These calculated values have been blurred a little, so none is exact.

Using approximate r2SCAN, we find that the segregation energy per defect for a Σ13(134) grain boundary in Cu with S in hole 1 and C in hole 2 and O for its roomy atom is about -1.08 eV.
For O_i at the Ge/Si(110) heterointerface (at a coverage of 0.8 × 10¹⁴ atoms cm⁻²), the E(impurity at interface) − E(impurity in bulk Ge) expected from approximate r2SCAN is -1.6 eV.
System: Cu_i at the In$_{0.25}$Ga$_{0.75}$As/GaAs(001) heterointerface (at a coverage of 1.56 × 10¹⁴ atoms cm⁻²); functional: approximate HSE06; ΔE (interstitial in In$_{0.25}$Ga$_{0.75}$As interior minus main interface site): -0.11 eV.
For Al on Hf's site next to S on O's site in monoclinic HfO2 (P21/c) (remark: a level of Al_Hf–S_O may be missing), we find the approximate HSE06 metastable acceptor level (0/−) above E$_v$ to be 1.9 eV.
As for interfacial Sc occupying Ga or In lattice sites in the In$_{0.25}$Ga$_{0.75}$N/GaN(0001) heterostructure (at a coverage of 2.85 × 10¹⁴ atoms cm⁻²) (remark: a nearly equal site gives another shift), the energy of segregation to the interface from within GaN with approximate HSE06 comes out at -0.09 eV.
